La₄Bi₁₂O₁₇F₁₄ [R3̄c] | ML-r2SCAN+rVV10 | electron effective mass m*: 1.29 mₑ
Ni₄AlGe(010) [Pmc2₁] | ML-r2SCAN | E_surf: 1.92 J/m2
Zn₃BC [Immm] | ML-HSE06 | estimated bandgap energy: 0.00 eV
Cr₄AlGeB₂(101̄0) [P6̄m2] | ML-r2SCAN | E_surf: 2.00 J/m2